These calculated values have been blurred a little, so none is exact

[approximate hybrid DFT (HSE06)] 3C-SiC (space group F-43m), Al on Si's site next to a vacancy of C: pairing energy (Al_{Si} (q = -1) + V_{C} (q = +1) -> (Al_{Si}-V_{C}) (q = 0), positive = bound) = 1.22 eV
[approximate hybrid DFT (HSE06)] monoclinic hafnium(IV) oxide, Li–N defect pair (Liᵢ–N_{O}): E_CBM - E(2+/0) = 4.35 eV